Machine-learning estimates for known or invented materials (not first-principles results)

Calculations on Ca3Ni3Mn (Cmcm) with ML-DFT (r2SCAN) yield an rms band velocity at the Fermi level of 3.2 ×10⁵ m/s.
With ML-DFT (r2SCAN), we obtain for triclinic Hf₄PtIn₃ (P1) an rms band velocity at the Fermi level of 3.1 ×10⁵ m/s.
With ML-DFT (r2SCAN), we obtain for orthorhombic Ca₄Co₈SnC₃S₄ (Pmmn) an rms band velocity at the Fermi level of 2.1 ×10⁵ m/s.
With ML-r²SCAN+U, we obtain for cubic LiAc₂MnO₆ (Fm-3m) an rms band velocity at the Fermi level of 1.7 ×10⁵ m/s.
Calculations on cubic Hf₄FN₃ (Pm-3m) with ML-DFT (r2SCAN) yield an rms band velocity at the Fermi level of 7.8 ×10⁵ m/s.
With ML-DFT (r2SCAN), we obtain for monoclinic Bi₃Ag₂Ga₄ (C2/m) an rms band velocity at the Fermi level of 8 ×10⁵ m/s.
Calculations on monoclinic BaMgAl (C2/m) with ML-DFT (r2SCAN) yield an rms band velocity at the Fermi level of 3.9 ×10⁵ m/s.
Calculations on LaMgPd4Zn2 (R-3m) with ML-DFT (r2SCAN) yield an rms band velocity at the Fermi level of 6.0 ×10⁵ m/s.
With ML-DFT (r2SCAN), we obtain for monoclinic Ba₃SbO₆ (P2₁/c) an rms band velocity at the Fermi level of 0.74 ×10⁵ m/s.
Calculations on cubic Cu₂Sn (Fd-3m) with ML-DFT (r2SCAN) yield an rms band velocity at the Fermi level of 10 ×10⁵ m/s.
Calculations on tetragonal SrCu₉Al₄ (I4/mcm) with ML-DFT (r2SCAN) yield an rms band velocity at the Fermi level of 4.7 ×10⁵ m/s.
With ML-DFT (r2SCAN), we obtain for orthorhombic CuMgSnS₄ (Imma) an rms band velocity at the Fermi level of 2.3 ×10⁵ m/s.
Calculations on monoclinic Ti₈MgSi₂ (C2/m) with ML-DFT (r2SCAN) yield an rms band velocity at the Fermi level of 1.5 ×10⁵ m/s.
With ML-r²SCAN+rVV10, we obtain for orthorhombic LiSrB₂ (Pnma) an rms band velocity at the Fermi level of 3.7 ×10⁵ m/s.
Calculations on tetragonal Ir₈Ti (I4/mmm) with ML-DFT (r2SCAN) yield an rms band velocity at the Fermi level of 4.5 ×10⁵ m/s.
Calculations on tetragonal Co₂PPtGe₂ (P4mm) with ML-DFT (r2SCAN) yield an rms band velocity at the Fermi level of 4.2 ×10⁵ m/s.
Calculations on monoclinic Ti₂In₅Ni₅W₃ (Cm) with ML-DFT (r2SCAN) yield an rms band velocity at the Fermi level of 2.8 ×10⁵ m/s.
With ML-r²SCAN+rVV10, we obtain for orthorhombic Ra₄Ca₂Ga₃Cl₃ (Cmmm) an rms band velocity at the Fermi level of 2.8 ×10⁵ m/s.
With ML-DFT (r2SCAN), we obtain for monoclinic Rh₂Fe₈Cu (C2/m) an rms band velocity at the Fermi level of 4.6 ×10⁵ m/s.
With ML-DFT (r2SCAN), we obtain for tetragonal Pd₁₅CuIn₄ (P4/mmm) an rms band velocity at the Fermi level of 3.4 ×10⁵ m/s.
With ML-DFT (r2SCAN), we obtain for monoclinic SrRhAu₂ (C2/c) an rms band velocity at the Fermi level of 4.2 ×10⁵ m/s.
Calculations on tetragonal YTi₂Ta (P4/mmm) with ML-DFT (r2SCAN) yield an rms band velocity at the Fermi level of 2.6 ×10⁵ m/s.
With ML-DFT (r2SCAN), we obtain for tetragonal Ta₆CrW (I4/mmm) an rms band velocity at the Fermi level of 4.9 ×10⁵ m/s.
With ML-DFT (r2SCAN), we obtain for tetragonal Fe₅ZnSn₂ (I4/mmm) an rms band velocity at the Fermi level of 4.6 ×10⁵ m/s.
Calculations on triclinic HfPtRhSn (P1) with ML-DFT (r2SCAN) yield an rms band velocity at the Fermi level of 3.4 ×10⁵ m/s.
With ML-DFT (r2SCAN), we obtain for trigonal SrInAlGe₂ (P3m1) an rms band velocity at the Fermi level of 4.0 ×10⁵ m/s.
Calculations on rhombohedral SrPt₂AsGe (R3m) with ML-DFT (r2SCAN) yield an rms band velocity at the Fermi level of 6.4 ×10⁵ m/s.
With ML-DFT (r2SCAN), we obtain for CaMoB2 (Pnma) an rms band velocity at the Fermi level of 3.1 ×10⁵ m/s.
Calculations on rhombohedral Sc₆SiPt₅Rh (R3m) with ML-DFT (r2SCAN) yield an rms band velocity at the Fermi level of 4.8 ×10⁵ m/s.
Calculations on monoclinic Ga₂IrPt (P2₁/m) with ML-DFT (r2SCAN) yield an rms band velocity at the Fermi level of 8 ×10⁵ m/s.
Calculations on tetragonal BaAuTe₂ (I-42d) with ML-r²SCAN+rVV10 yield an rms band velocity at the Fermi level of 4.0 ×10⁵ m/s.
With ML-DFT (r2SCAN), we obtain for hexagonal Cr₂W₃Ir₃ (P-6m2) an rms band velocity at the Fermi level of 3.7 ×10⁵ m/s.